# Neural-network predictions for materials that may not exist

At the ML-DFT-r2SCAN level, a neutral P vacancy defect (v$_\text{P}$) in Hf2 Ni1 P1 (P2$_{1}$/m, No. 11) (P-rich) shows a formation energy of 4.8 eV.

At the ML-DFT-r2SCAN level, a neutral Pd vacancy defect (v$_\text{Pd}$) in Ba1 Pd2 Si1 (Cmcm, No. 63) (Pd-rich) shows a formation energy of 1.6 eV.

According to ML-r2SCAN+U, a neutral vanadium vacancy defect (Va$_\text{V}$) in Fe2 K1 O20 Th2 V7 (P2$_{1}$, No. 4) (V-rich) has a formation energy of 3.7 eV.

At the ML-DFT-r2SCAN level, a neutral Zn vacancy defect (v$_\text{Zn}$) in Mg1 Se2 Zn1 (P-4m2, No. 115) (Zn-rich) shows a formation energy of 4.3 eV.

At the ML-DFT-r2SCAN level, a neutral Zn vacancy defect (v$_\text{Zn}$) in Cd3 S2 Te2 Zn1 (F-43m, No. 216) (Zn-rich) shows a formation energy of 2.9 eV.

At the ML-DFT-r2SCAN level, a neutral Cu vacancy defect (v$_\text{Cu}$) in Cu4 Se1 Te3 (Pmn2$_{1}$, No. 31) (Cu-rich) shows a formation energy of 0.8 eV.

According to ML-DFT-r2SCAN, a neutral B vacancy defect (v$_\text{B}$) in B1 Ga1 Mn1 (Pmma, No. 51) (B-rich) has a formation energy of 1.0 eV.

According to ML-DFT-r2SCAN, a neutral Sn vacancy defect (v$_\text{Sn}$) in Ni7 Sn6 Zr6 (P3m1, No. 156) (Sn-rich) has a formation energy of 4.0 eV.

According to ML-r2SCAN+rVV10, a neutral Ni vacancy in Ni2RhTe2 (P63/mmc) (Ni-rich) has a formation energy of 0.1 eV.

According to ML-r2SCAN+rVV10, a neutral Te vacancy defect (v$_\text{Te}$) in Sr1 Te4 Y2 (R-3m, No. 166) (Te-rich) has a formation energy of 4.0 eV.

At the ML-DFT-r2SCAN level, a neutral In vacancy defect (v$_\text{In}$) in In1 Mg5 Pt4 (P4/mmm, No. 123) (In-rich) shows a formation energy of 0.5 eV.

According to ML-DFT-r2SCAN, a neutral P vacancy defect (Va$_\text{P}$) in La2 O8 P1 V1 (I4$_{1}$/amd, No. 141) (P-rich) has a formation energy of 12.8 eV.

At the ML-DFT-r2SCAN level, a neutral O vacancy defect (v$_\text{O}$) in Be1 Ge1 Mo1 O6 (P2/c, No. 13) (O-rich) shows a formation energy of 3.4 eV.

According to ML-r2SCAN+U, a neutral O vacancy defect (v$_\text{O}$) in Li5 O20 Pb9 Ti1 (P-1, No. 2) (O-rich) has a formation energy of 0.5 eV.

At the ML-DFT-r2SCAN level, a neutral Ca vacancy defect (v$_\text{Ca}$) in Ca1 Co1 Ge3 (Cmmm, No. 65) (Ca-rich) shows a formation energy of 3.3 eV.

At the ML-r2SCAN+rVV10 level, a neutral Se vacancy defect (v$_\text{Se}$) in Cu1 Ga3 P2 Se2 (Fmm2, No. 42) (Se-rich) shows a formation energy of 2.9 eV.

At the ML-DFT-r2SCAN level, a neutral N vacancy defect (v$_\text{N}$) in Be1 Ga4 Ge2 N8 Zn1 (P-42m, No. 111) (N-rich) shows a formation energy of 3.1 eV.

At the ML-DFT-r2SCAN level, a neutral Zn vacancy in LaZrZn4Pt2 (Cmcm) (Zn-rich) shows a formation energy of 1.2 eV.

At the ML-DFT-r2SCAN level, a neutral O vacancy defect (v$_\text{O}$) in Au1 K1 O2 Rb2 (Pnnm, No. 58) (O-rich) shows a formation energy of 3.3 eV.

At the ML-r2SCAN+rVV10 level, a neutral Se vacancy defect (v$_\text{Se}$) in Ca1 Sc2 Se4 (P2/m, No. 10) (Se-rich) shows a formation energy of 4.1 eV.

At the ML-DFT-r2SCAN level, a neutral La vacancy defect (v$_\text{La}$) in Au3 In4 La2 (Pnma, No. 62) (La-rich) shows a formation energy of 3.3 eV.

According to ML-DFT-r2SCAN, a neutral O vacancy defect (v$_\text{O}$) in Ba2 Bi3 Co4 O12 (Im-3m, No. 229) (O-rich) has a formation energy of 2.0 eV.

At the ML-DFT-r2SCAN level, a neutral Ta vacancy defect (v$_\text{Ta}$) in Si1 Ta2 (I4/mcm, No. 140) (Ta-rich) shows a formation energy of 3.4 eV.

According to ML-r2SCAN+rVV10, a neutral Ba vacancy defect (v$_\text{Ba}$) in Ba1 Li1 Sc1 Te3 (Cmcm, No. 63) (Ba-rich) has a formation energy of 5.6 eV.

According to ML-DFT-r2SCAN, a neutral Ru vacancy defect (v$_\text{Ru}$) in Au1 F6 Ru1 (R-3, No. 148) (Ru-rich) has a formation energy of 7.6 eV.

According to ML-DFT-r2SCAN, a neutral Rh vacancy defect (v$_\text{Rh}$) in cubic spinel NiRh$_{2}$O$_{4}$ (Rh-rich) has a formation energy of 2.1 eV.

At the ML-DFT-HSE06 level, a neutral Se vacancy in LiCa4AgAs2Se2 (Pmmn) (Se-rich) shows a formation energy of 4.8 eV.

According to ML-DFT-r2SCAN, a neutral O vacancy defect (v$_\text{O}$) in Ca3 Ge2 Mg1 O8 (P2$_{1}$/c, No. 14) (O-rich) has a formation energy of 3.8 eV.

At the ML-DFT-r2SCAN level, a neutral Bi vacancy defect (v$_\text{Bi}$) in Bi1 Ga3 O6 (C2/c, No. 15) (Bi-rich) shows a formation energy of 6.5 eV.

According to ML-DFT-r2SCAN, a neutral Cu vacancy defect (v$_\text{Cu}$) in As5 Cu1 Ge2 Si1 Sn1 (P1, No. 1) (Cu-rich) has a formation energy of 0.8 eV.

At the ML-DFT-r2SCAN level, a neutral Co vacancy defect (v$_\text{Co}$) in Co5 Mn24 (I-43m, No. 217) (Co-rich) shows a formation energy of 1.3 eV.

At the ML-DFT-r2SCAN level, a neutral Pt vacancy defect (v$_\text{Pt}$) in Ag1 Au2 Pt1 (Cm, No. 8) (Pt-rich) shows a formation energy of 0.6 eV.